According to ML-r²SCAN, Si2Au6Zn in P4_2/mnm has an estimated VBM–CBM gap of 0.00 eV.

According to ML-r²SCAN, InCu8Ge6Pd in R3m has an estimated VBM–CBM gap of 0.00 eV.

At the ML-r²SCAN level, CaFe6Sn6 in P6/mmm shows an estimated VBM–CBM gap of 0.00 eV.

According to ML-r²SCAN, LaSc3Pt4 in P4/mmm has an estimated VBM–CBM gap of 0.00 eV.